SiS (P4/nmm); ML-HSE06; estimated band gap: 0.21 eV
CaBMnCrO6 (Pc); ML-HSE06; estimated band gap: 2.59 eV
LiHgTaS₄ (I4̄); ML-HSE06; estimated band gap: 2.78 eV
MgSeO₃ (Pnma); ML-HSE06; estimated band gap: 5.67 eV
RbBi₅Te₄ (P2/c); ML-HSE06; estimated band gap: 0.00 eV
BeLa₂O₄ (Pmn2₁); ML-HSE06; estimated band gap: 4.77 eV
BaLi₂GeS₄ (I222); ML-evGW0; estimated band gap: 4.33 eV
Sr₆Ca₂As₂S₅ (R3̄m); ML-HSE06; estimated band gap: 1.77 eV
Ti2Ta4Ga3C3 (C2/c); ML-HSE06; estimated band gap: 0.00 eV
FeBe3Cd4Te8P16 (I-4); ML-HSE06; estimated band gap: 0.96 eV
LaCrTeO₆ (P3̄1c); ML-HSE06; estimated band gap: 4.49 eV
RbTl(SO₄)₂ (R3̄); ML-HSE06; estimated band gap: 4.07 eV
Na5WSbS8 (I-4); an ML model of an optimally tuned hybrid with spin-orbit coupling; estimated band gap: 3.47 eV
VGa3Sb4 (P-43m); ML-HSE06; estimated band gap: 0.68 eV
AgMn3O8 (C2/m); ML-HSE06; estimated band gap: 0.66 eV
Na10Ag5Au3F24 (Pccn); ML-HSE06; estimated band gap: 2.74 eV
YUP₂S₈ (P4₂/mbc); ML-HSE06; estimated band gap: 2.35 eV
LiHoS₂ (R3̄m); ML-HSE06 (remark: 4f levels left out); estimated band gap: 2.90 eV
Cs₂NaAs₃O₉ (P2₁3); ML-G0W0 with spin-orbit coupling; estimated band gap: 6.91 eV
Zr6In2Pb3O7 (R-3c); ML-HSE06; estimated band gap: 0.00 eV
SmDy₂Si₃As₃O₁₈ (Pc); ML-HSE06 (remark: 4f levels left out); estimated band gap: 6.05 eV
Pb₃Hf₆Ge₄O₂₆ (P6̄2m); ML-HSE06; estimated band gap: 2.64 eV
LuAgThTe₄ (P2/m); ML-HSE06; estimated band gap: 1.31 eV
SbS₂ (Cmc2₁); ML-HSE06; estimated band gap: 1.53 eV
NiPb₃O₄ (P6̄2c); ML-DD-r²SCANH with spin-orbit coupling; estimated band gap: 2.72 eV
CdGa2I2Br2 (C2/m); ML-HSE06; estimated band gap: 2.82 eV
Sr3Sb4O12Cl2 (P-3); ML-HSE06; estimated band gap: 3.78 eV
PtGeBr₄ (P1̄); ML-HSE06; estimated band gap: 2.51 eV
ordered CsI₀.₂₅Cl₀.₇₅ (Cmmm); ML-HSE06; estimated band gap: 5.36 eV
RbK₅F₆ (C2/m); ML-HSE06; estimated band gap: 8.16 eV
LaAgO₃ (Pbcm); ML-HSE06; estimated band gap: 2.79 eV
ordered In₁.₂₅Al₀.₇₅S₃ (P6₃/mmc); ML-HSE06; estimated band gap: 2.25 eV